# ML estimates for materials that may not exist

ML-r²SCAN+rVV10 with HSE06 band edges run on La₂O₃(0001) (P-3m1)/Sr₂PdO₃(101) (Immm) heterostructure finished: hole barrier from La₂O₃ into Sr₂PdO₃ = -1.12 eV
ML-r²SCAN+rVV10 with HSE06 band edges run on Fd-3m MgAl2O4(100) on P63/m PrBr3(10-11) (remark: 4f levels left out) finished: hole barrier from MgAl₂O₄ into PrBr₃ = -1.65 eV
ML-r²SCAN+rVV10 with HSE06 band edges run on F-43m GaP(110) on Pm-3m KZnF3(100) finished: hole barrier from GaP into KZnF₃ = 2.80 eV
ML-r²SCAN+rVV10 with HSE06 band edges run on MgH₂(100) (P4₂/mnm)/Bi₂TeO₆(010) (Cmce) heterostructure finished: hole barrier from MgH₂ into Bi₂TeO₆ = 0.39 eV
ML-r²SCAN+rVV10 with HSE06 band edges run on I-42m Zr3GeO8(001) on Fm-3m K2Pt(111) finished: hole barrier from Zr₃GeO₈ into K₂Pt = -3.71 eV
ML-r²SCAN+rVV10 with HSE06 band edges run on I41/amd TbPO4(100) on R-3 NiTiO3(10-11) (remark: 4f levels left out) finished: hole barrier from TbPO₄ into NiTiO₃ = -1.21 eV
ML-r²SCAN+rVV10 with HSE06 band edges run on ZnSiN₂(010) (Pna2₁)/CaPdF₆(01-12) (R-3) heterostructure finished: hole barrier from ZnSiN₂ into CaPdF₆ = 2.37 eV
ML-r²SCAN+rVV10 with HSE06 band edges run on NaLuS₂(10-11) (R-3m)/FeTe(101) (Immm) heterostructure, lattice match 2 finished: hole barrier from NaLuS₂ into FeTe = -1.32 eV
ML-r²SCAN+rVV10 with HSE06 band edges run on Ga₂Te₅(101) (I4/m)/BaMg₂P₂(0001) (P-3m1) heterostructure finished: hole barrier from Ga₂Te₅ into BaMg₂P₂ = -0.11 eV
ML-r²SCAN+rVV10 with HSE06 band edges run on BaSb₂O₆(11-20) (P-31m)/PdSe(110) (P4₂/mbc) heterostructure finished: hole barrier from BaSb₂O₆ into PdSe = -2.45 eV
ML-r²SCAN+rVV10 with HSE06 band edges run on BaWO₄(001) (I4₁/a)/BN(110) (F-43m) heterostructure finished: hole barrier from BaWO₄ into BN = -1.83 eV
ML-r²SCAN+rVV10 with HSE06 band edges run on IrF₃(01-12) (R-3c)/InP(110) (F-43m) heterostructure finished: hole barrier from IrF₃ into InP = -0.19 eV
ML-r²SCAN+rVV10 with HSE06 band edges run on Pb₂ZrTiO₆(110) (I4mm) [perovskite (100)]/AlAs(100) (F-43m) heterostructure finished: hole barrier from Pb₂ZrTiO₆ into AlAs = -2.00 eV
ML-r²SCAN+rVV10 with HSE06 band edges run on NaCl(100) (Fm-3m)/Mg₂NF(001) (I4₁/amd) heterostructure finished: hole barrier from NaCl into Mg₂NF = -2.93 eV
ML-r²SCAN+rVV10 with HSE06 band edges run on Cmc21 Al4CO4(110) on Fm-3m ScN(100) finished: hole barrier from Al₄CO₄ into ScN = -1.81 eV
ML-r²SCAN+rVV10 with HSE06 band edges run on AlP(110) (F-43m)/Ca₃AsN(100) (Pnma) heterostructure finished: hole barrier from AlP into Ca₃AsN = -1.28 eV
ML-r²SCAN+rVV10 with HSE06 band edges run on AlInN₂(110) (Pmc2₁) [wurtzite (10-10)]/Ca₄As₂O(001) (I4/mmm) heterostructure finished: hole barrier from AlInN₂ into Ca₄As₂O = -1.53 eV
ML-r²SCAN+rVV10 with HSE06 band edges run on RuIn₃(001) (P4₂/mnm)/KAlF₄(001) (P4/mbm) heterostructure finished: hole barrier from RuIn₃ into KAlF₄ = 5.22 eV
ML-r²SCAN+rVV10 with HSE06 band edges run on ZnTiO₃(0001) (R-3)/Na₂PtO₂(001) (Immm) heterostructure finished: hole barrier from ZnTiO₃ into Na₂PtO₂ = -2.35 eV
ML-r²SCAN+rVV10 with HSE06 band edges run on PbTiO₃(100) (P4mm)/RbLuO₂(0001) (R-3m) heterostructure finished: hole barrier from PbTiO₃ into RbLuO₂ = -1.91 eV
ML-r²SCAN+rVV10 with HSE06 band edges run on LaScO₃(100) (Pnma)/Al₅C₃N(0001) (P6₃/mmc) heterostructure finished: hole barrier from LaScO₃ into Al₅C₃N = -2.55 eV
ML-r²SCAN+rVV10 with HSE06 band edges run on Sr₂Nb₂O₇(010) (Cmc2₁)/Cu₂ZnSnS₄(100) (I-4) heterostructure finished: hole barrier from Sr₂Nb₂O₇ into Cu₂ZnSnS₄ = -1.37 eV
ML-r²SCAN+rVV10 with HSE06 band edges run on CaMg₂As₂(10-11) (P-3m1)/BaSb₂O₆(10-12) (P-31m) heterostructure, lattice match 3 finished: hole barrier from CaMg₂As₂ into BaSb₂O₆ = 3.89 eV
ML-r²SCAN+rVV10 with HSE06 band edges run on Fm-3m HfO2(110) on Immm K2PtS2(011), fit 2 finished: hole barrier from HfO₂ into K₂PtS₂ = -2.00 eV
ML-r²SCAN+rVV10 with HSE06 band edges run on Pnma Sb2S3(100) on P4/nmm LaSF(001) finished: hole barrier from Sb₂S₃ into LaSF = 0.85 eV
ML-r²SCAN+rVV10 with HSE06 band edges run on BaS(100) (Fm-3m)/InVO₄(001) (Cmcm) heterostructure finished: hole barrier from BaS into InVO₄ = 1.69 eV
ML-r²SCAN+rVV10 with HSE06 band edges run on La₂Hf₂O₇(110) (Fd-3m)/MoSe₂(0001) (P6₃/mmc) heterostructure finished: hole barrier from La₂Hf₂O₇ into MoSe₂ = -1.30 eV
ML-r²SCAN+rVV10 with HSE06 band edges run on YCuO₂(11-20) (P6₃/mmc)/Si(100) (Fd-3m) heterostructure finished: hole barrier from YCuO₂ into Si = -1.80 eV
ML-r²SCAN+rVV10 with HSE06 band edges run on InSe(0001) (R3m)/ScVO₄(100) (I4₁/amd) heterostructure finished: hole barrier from InSe into ScVO₄ = 3.07 eV
ML-r²SCAN+rVV10 with HSE06 band edges run on BaSe(100) (Fm-3m)/BiNbO₄(110) (Pnna) heterostructure, lattice match 3 finished: hole barrier from BaSe into BiNbO₄ = 2.12 eV
ML-r²SCAN+rVV10 with HSE06 band edges run on Bi₂O₃(010) (P2₁/c)/Sr₃V₂O₈(01-15) (R-3m) heterostructure, lattice match 2 finished: hole barrier from Bi₂O₃ into Sr₃V₂O₈ = 1.65 eV
ML-r²SCAN+rVV10 with HSE06 band edges run on I-42m Cu2CdGeSe4(001) on Cm InGa3N4(010) [wurtzite (11-20)] finished: hole barrier from Cu₂CdGeSe₄ into InGa₃N₄ = 0.51 eV